Co₂CsSc₃Te₆ (C2/m)
functional: ML-r²SCAN and r²SCAN+rVV10
high-frequency dielectric constant ε∞: 12.3

Mg₂O₄Zr (P2₁2₁2₁)
functional: ML-r²SCAN
high-frequency dielectric constant ε∞: 3.68

AsCu₂InS₂Se₂ (P1̄)
functional: ML-HSE
high-frequency dielectric constant ε∞: 8.7

NaReO4 (I41/a)
functional: ML-HSE06, on the structure from r²SCAN+rVV10
high-frequency dielectric constant (HSE06): 3.00

Cu₂Ge₂O₇Sr (C2/c)
functional: ML-HSE
high-frequency dielectric constant ε∞: 3.29

GeRaTe₂ (R3̄m)
functional: ML-r²SCAN
electronic dielectric permittivity εel (r2SCAN meta-GGA): 10.8

Nb₂O₉Ra₄ (P3̄c1)
functional: ML-r²SCAN+U and HSE06
high-frequency dielectric constant ε∞: 3.84

MoN₃Y (Cmcm)
functional: ML-HSE
high-frequency dielectric constant ε∞: 7.77

C17H14S (P-1)
functional: ML-r²SCAN
electronic dielectric permittivity εel (r2SCAN meta-GGA): 3.27

CuLaSeTe (P2₁/c)
functional: ML-r²SCAN and r²SCAN+rVV10
high-frequency dielectric constant ε∞: 11.6

Be₃CuInS₃Se₂ (Pbcn)
functional: ML-HSE
high-frequency dielectric constant ε∞: 6.04

MnP₄ (P2₁/c)
functional: ML-HSE
high-frequency dielectric constant ε∞: 13.9

C₄Ca₃MgO₈ (Pbcm)
functional: ML-HSE
high-frequency dielectric constant ε∞: 2.70

BiLa₃S₆ (Pmn2₁)
functional: ML-r²SCAN and r²SCAN+rVV10
high-frequency dielectric constant ε∞: 8.1

AsCsZn (P4/nmm)
functional: ML-HSE
high-frequency dielectric constant ε∞: 7.48

NaLa2Ga4SnP7 (Pmc21)
functional: ML-r²SCAN and r²SCAN+rVV10
high-frequency dielectric constant ε∞: 11.0

CaGa2ThO6 (P4/mmm)
functional: ML-r²SCAN
electronic dielectric permittivity εel (r2SCAN meta-GGA): 4.43

MnSnSb4H10C2I6 (Amm2)
functional: ML-HSE
high-frequency dielectric constant ε∞: 6.63

Ir₅Nb₄Sb₅ (I4̄)
functional: ML-r²SCAN
high-frequency dielectric constant ε∞: 18.0

BiCd₂O₆Sb (P2₁)
functional: ML-HSE
high-frequency dielectric constant ε∞: 4.73

O₁₆Pb₃Sn₅ (Cmmm)
functional: ML-r²SCAN
electronic dielectric permittivity εel (r2SCAN meta-GGA): 5.04

AsCrNa₅O₄ (P1)
functional: ML-HSE
high-frequency dielectric constant ε∞: 3.34

Br₂Mg (P3̄m1)
functional: ML-HSE
high-frequency dielectric constant ε∞: 3.23

tetragonal H₆NO₄P
functional: ML-HSE
high-frequency dielectric constant ε∞: 2.25